Values estimated by a neural network for materials that may not exist (not simulated directly).

K5CoO2Te [P4/mmm], (211) surface by ML-r²SCAN+rVV10 -> ionization potential 1.7 eV
B4Tc7Ge6 [Im-3m] by ML-r²SCAN -> estimated band gap 0.0 eV
Pt2Ge/AlGaN2(000-1) interface by ML-r²SCAN -> interface energy 1.5 J/m²
KNaPbO3 [Cmcm], (110) surface by ML-r²SCAN+rVV10 -> ionization potential 4.6 eV
amorphous Si92Ti8 oxynitride with 20% N by ML-r²SCAN (remark: a learned potential made the glass) -> estimated gap with tail states 2.3 eV
Na2WTe4O12 [C2/c] by ML-HSE06 -> estimated band gap 4.2 eV
TlCr(SO4)2 [P222_1] by ML-r²SCAN+U -> bulk modulus 41 GPa
RhPdGe [P-62m] by ML-r²SCAN -> shear modulus 52 GPa
AuTaS3 [Pnma], (001) surface by ML-r²SCAN+rVV10 -> ionization potential 5.8 eV
GaPSb (Sb content 68.75%)–Hg0.125Zn0.6875Cd0.1875Se heterointerface, coherently strained to (001)-oriented In0.375Ga0.625As by ML-HSE06+SOC (remark: this method failed a lab check) -> hole barrier from the first layer into the second 1.3 eV
YWN3 [R3c] by ML-HSE06 -> electronic permittivity 9
CdSe–MgSeTe (Te content 18.75%) heterointerface, coherently strained to (001)-oriented ZnTe by ML-HSE06+SOC (remark: this method failed a lab check) -> hole barrier from the first layer into the second 0.3 eV